A fitted model's guesses for real and hypothetical materials

[ML-r²SCAN] monoclinic ZrNiGe2 (No. 5): E_f = -0.6 eV per atom
[ML-HSE06] CsLiCr2F6 (I4/mcm), (101) surface, from the bulk band edges: valence band maximum below the vacuum level = 4.6 eV
[ML-r²SCAN] Sr5Y4Sc6Te20 (Cc): bulk modulus = 37 GPa
[ML-r2SCAN with HSE06 band edges] ScCo/InAs(100) Schottky contact (remark: this method failed a lab check): Schottky barrier Φn = -0.6 eV
[ML-r²SCAN] orthorhombic BaB3N4H (No. 62): effective mass of electrons = 0.8 m_e
[ML-r2SCAN+rVV10] AcTe (Fm-3m), (111) surface: vacuum work function = 3.8 eV
[ML-r²SCAN] a-SiLaOxNy (Si:La = 56:44, O:N = 43:57) (remark: a learned potential made the glass): static dielectric constant = 17
[ML-r2SCAN with HSE06 band edges] AlNbO4 (Cm), W on Nb's site (remark: further charges may be stable): (+1/0) donor level above the valence band = 3.7 eV
[ML-r²SCAN] a-Sc0.67Y0.33O1.5 (remark: a learned potential made the glass): static dielectric constant = 20
[ML-r²SCAN] a-SiO2/BeO_x/a-HfO2 (remark: a learned potential made the glass; this method failed a lab check; the HfO2 is largely crystalline): threshold voltage shift = 0.05 V
[ML-r²SCAN] (10-11)-oriented hexagonal BaAu2 surface (No. 194): surface energy γ = 0.5 J m⁻²
[ML-r2SCAN+rVV10] Ca3MgCdO5 (P3m1), (11-20) surface: surface energy γ = 1.3 J m⁻²
[ML-r2SCAN+U] tetragonal Mg32NaV7Se40 (No. 83): E_f = -1.4 eV per atom
[ML-r²SCAN] (100)-oriented monoclinic Gd4Al4O11 surface (No. 6), from the bulk band edges: valence band maximum below the vacuum level = 3.1 eV
[ML-r2SCAN+rVV10 with HSE06 band edges] film of CuPd(110) on matlockite-structured BiOCl(001): Schottky barrier Φn = 0.0 eV
[ML-HSE06] (10-11)-oriented hexagonal CaHfSi3O9 surface (No. 188), from the bulk band edges: valence band maximum below the vacuum level = 8.3 eV
[ML-r2SCAN+rVV10] a-Hf0.51Al0.2Zr0.17Ti0.12O1.9 (remark: a learned potential made the glass): formation energy per atom = -3.6 eV per atom
[ML-r²SCAN] orthorhombic CsLiSO4 (No. 62): static k value = 6.2
[ML-r2SCAN+rVV10 with HSE06 band edges] Bi12GeO20(110) grown on CdF2(111): valence band offset of the film with respect to the substrate = 2.8 eV
[ML-r2SCAN with hybrid band edges] GaSb covered by a-Er0.9Al0.1O1.09N0.27 (remark: a learned potential made the glass; this method failed a lab check; 4f levels left out): conduction band offset (insulator relative to the semiconductor) = 1.9 eV
[ML-r2SCAN with HSE06 band edges] orthorhombic BaAl4O7 (No. 31), nickel substitutional on aluminum (Ni_Al) (remark: further charges may be stable): (0/-1) acceptor level above the valence band = 3.0 eV
[ML-r²SCAN] Mo, dilute Si solute: enthalpy of dissolution of the solute from its elemental form = -0.5 eV
[ML-r²SCAN] (121)-oriented orthorhombic VSb3O9 surface (No. 74): surface energy γ = 1.0 J m⁻²
[an ML model of a dielectric-dependent hybrid + spin-orbit coupling] KTa0.5Nb0.5O3/Ba0.5Sr0.5TiO3 on Ba0.5Sr0.5TiO3(001) (remark: this method failed a lab check): valence band offset of the first layer with respect to the second layer = -0.4 eV